Surrogate-model predictions

[ML-estimated r2SCAN+rVV10] P63/mmc ZrNi3(0001) with a Fm-3m Cu(110) overlayer: interfacial work of separation = 3.47 J/m^2
[ML-estimated r2SCAN+rVV10] Pnma BiCuS2(001) with an I-42d CuPN2(110) overlayer: interfacial work of separation = 0.83 J/m^2
[ML-estimated r2SCAN+rVV10] Fd-3m LuRh2(100) with a Fm-3m ScS(100) overlayer: interfacial work of separation = 2.35 J/m^2
[ML-estimated r2SCAN+rVV10] RuAl(110)/BeO(11−20) stack (remark: this method failed a lab check: a work of adhesion's change between two substrates): interfacial work of separation = 1.05 J/m^2
[ML-estimated r2SCAN+rVV10] P42/nmc Nb4O5(101) with a P-3m1 Sc2C(01-11) overlayer: interfacial work of separation = 2.67 J/m^2
[ML-estimated r2SCAN+rVV10] Pt(001) on Mo-ended SrMoO3(001) (cubic perovskite structure) (remark: this method has passed no lab check, and failed one on pairs that react): interfacial work of separation = 2.56 J/m^2
[ML-estimated r2SCAN+rVV10] Fd-3m MgCu2(100) with a Pm-3m HoRh(110) overlayer: interfacial work of separation = 2.62 J/m^2
[ML-estimated r2SCAN+rVV10] P63/mmc LiO(11-20) with a Pm-3m SrTiO3(110) overlayer: interfacial work of separation = 1.85 J/m^2